Values estimated by a neural network

## amorphous La52Ge28Sc20 oxynitride with 31% N
ML-r2SCAN results
remark: a learned potential made the glass
formation energy per atom (ΔE_f): -2.54 eV/atom

## non-crystalline Ge0.36S0.3Te0.3As0.04
ML-r2SCAN+D3 results
remark: a learned potential made the glass
formation energy per atom (ΔE_f): -0.08 eV/atom

## non-crystalline Al0.47Si0.41Y0.12O1.7
ML-r2SCAN results
remark: a learned potential made the glass
formation energy per atom (ΔE_f): -3.11 eV/atom

## non-crystalline Se0.84Sn0.16
ML-r2SCAN+D3 results
remark: a learned potential made the glass
formation energy per atom (ΔE_f): -0.05 eV/atom

## non-crystalline germanium yttrium oxynitride (Y/(Ge+Y) = 0.06, N/(N+O) = 0.37)
ML-r2SCAN results
remark: a learned potential made the glass
formation energy per atom (ΔE_f): -1.55 eV/atom

## non-crystalline S0.64Te0.19Ge0.17
ML-r2SCAN+D3 results
remark: a learned potential made the glass
formation energy per atom (ΔE_f): -0.10 eV/atom

## non-crystalline Te0.35Sb0.32As0.21Si0.12
ML-r2SCAN+D3 results
remark: a learned potential made the glass
formation energy per atom (ΔE_f): 0.05 eV/atom

## non-crystalline Al0.58Mg0.33La0.09O1.33
ML-r2SCAN results
remark: a learned potential made the glass
formation energy per atom (ΔE_f): -3.10 eV/atom

## non-crystalline Si0.5Al0.28Y0.22O1.75
ML-r2SCAN results
remark: a learned potential made the glass
formation energy per atom (ΔE_f): -3.17 eV/atom

## amorphous Si63Al37 oxide
ML-r2SCAN results
remark: a learned potential made the glass
formation energy per atom (ΔE_f): -2.96 eV/atom

## non-crystalline Si0.67La0.26Al0.07O1.84
ML-r2SCAN results
remark: a learned potential made the glass
formation energy per atom (ΔE_f): -3.15 eV/atom

## non-crystalline Se0.54As0.22Ge0.18Si0.06
ML-r2SCAN+D3 results
remark: a learned potential made the glass
formation energy per atom (ΔE_f): -0.13 eV/atom

## non-crystalline Si0.45La0.3Y0.18Ti0.07O1.76
ML-r2SCAN results
remark: a learned potential made the glass
formation energy per atom (ΔE_f): -3.38 eV/atom

## non-crystalline Al0.56Mg0.44O1.28
ML-r2SCAN results
remark: a learned potential made the glass
formation energy per atom (ΔE_f): -3.00 eV/atom

## non-crystalline lanthanum silicon oxynitride (Si/(La+Si) = 0.32, N/(N+O) = 0.19)
ML-r2SCAN results
remark: a learned potential made the glass
formation energy per atom (ΔE_f): -3.05 eV/atom

## non-crystalline silicon titanium aluminum oxynitride (Ti/(Si+Ti+Al) = 0.12, Al/(Si+Ti+Al) = 0.06, N/(N+O) = 0.06)
ML-r2SCAN results
remark: a learned potential made the glass
formation energy per atom (ΔE_f): -2.81 eV/atom

## amorphous As88La12 oxynitride with 7% N
ML-r2SCAN results
remark: a learned potential made the glass
formation energy per atom (ΔE_f): -1.93 eV/atom

## amorphous Sr45Ga35Mg20 oxide
ML-r2SCAN results
remark: a learned potential made the glass
formation energy per atom (ΔE_f): -2.70 eV/atom

## non-crystalline silicon yttrium aluminum oxynitride (Y/(Si+Y+Al) = 0.36, Al/(Si+Y+Al) = 0.27, N/(N+O) = 0.12)
ML-r2SCAN results
remark: a learned potential made the glass
formation energy per atom (ΔE_f): -3.06 eV/atom

## non-crystalline Se0.7Si0.12Ga0.12Sb0.06
ML-r2SCAN+D3 results
remark: a learned potential made the glass
formation energy per atom (ΔE_f): -0.32 eV/atom

## non-crystalline Si0.88La0.07Sc0.05O1.94
ML-r2SCAN results
remark: a learned potential made the glass
formation energy per atom (ΔE_f): -3.00 eV/atom

## amorphous Si77Ti14Sc9 oxide
ML-r2SCAN results
remark: a learned potential made the glass
formation energy per atom (ΔE_f): -3.00 eV/atom

## amorphous As23Ga8S69
ML-r2SCAN+D3 results
remark: a learned potential made the glass
formation energy per atom (ΔE_f): -0.12 eV/atom

## amorphous Al46Si43Mn11 oxynitride with 25% N
ML-r2SCAN results
remark: a learned potential made the glass
formation energy per atom (ΔE_f): -2.44 eV/atom